The following values are all machine-learning estimates of the named functional's results, rather than calculations or measurements. Some random noise has been added.

As for the Ir(111)/TiO2(101) (rutile structure) junction incorporating O impurities at 3.0e14 cm⁻² (remark: not checked against measurements), the film-substrate work of separation (including relaxation, with the impurity remaining on the surface where it is more stable) with ML-estimated r2SCAN comes out at 0.5 J/m².
According to ML-estimated r2SCAN, the dopant segregation energy for an extra Cr atom between lattice sites at the Ge(001) face beneath a layer of YGa6 (remark: an idealized interface) equals -1.85 eV.
Note on a film of Al(111) on B-ended aluminium diboride-type TaB2(0001) with 5.2 Mg atoms per square nanometre at the interface (remark: not checked against measurements): work of separation after relaxation with ML-estimated r2SCAN is about 1.4 J/m².
The ML-estimated HSE06 value of the pairwise binding energy for SnO containing Sb substituting for O and one Sb atom in place of a host O atom as nearest neighbours (remark: all defects neutral) is 1.4 eV.
We consider As at a site normally held by Ge at the interface of Ge(110) with an overlayer of Mo (remark: an idealized interface), for which the ML-estimated r2SCAN segregation energy per atom (most stable interface position minus a position inside the semiconductor) is -1.26 eV.
Estimated minimum segregation energy (interface minus semiconductor interior, at the most favourable site) for Zr at an interstitial site at an interface site in the Ga/Si(111) stack (remark: an idealized interface) (ML-estimated r2SCAN): -2.5 eV.
For the neutral binding energy (referenced to the two isolated neutral defects, positive if pairing is favoured) of the Au interstitial directly beside S at an interstitial site in WS2 (P63/mmc), ML-estimated HSE06 yields 0.5 eV.
[ML-estimated r2SCAN] The bulk-to-interface transfer energy (dopant energy at the best interface site minus that in the semiconductor) for one vanadium atom in an interstitial position in the interfacial region of Pt3Si/Ge(001) (remark: an idealized interface) is -3.0 eV.
The ML-estimated r2SCAN result for the interface segregation energy (referenced to the dopant inside the semiconductor, negative if the best interface site attracts it) of one Bi atom in place of a host Si atom where Y3Ge5 meets Si(111) (remark: an idealized interface) is -1.3 eV.
The table lists the ML-estimated r2SCAN work of separation after relaxation for Cr(110) on N-ended ε-TaN-type TaN(11-21) with F impurities at 1.0e15 cm⁻² trapped beneath the film (remark: not checked against measurements) as about 1.0 J/m².
ML-estimated HSE06 puts the overall binding energy for a monovacancy with three Te substituted in its first shell in silicon (remark: all defects neutral) at 8.7 eV.
